Predictions of a model fitted to DFT for known or invented materials.

## CoGaO3 (space group P-1), neutral O vacancy, O-rich
ML-r2SCAN results
formation energy: 3.6 eV

## TiNiCoSi (space group F-43m), neutral cobalt vacancy (VCo), Co-rich growth conditions
ML-r2SCAN results
formation energy: 0.1 eV

## LiFe2Pd2 (space group I4/mmm), neutral palladium vacancy (VPd), Pd-rich growth conditions
ML-r2SCAN results
formation energy: 1.8 eV

## Ti8N5 (space group R-3m), neutral N vacancy, N-rich
ML-r2SCAN results
formation energy: 3.7 eV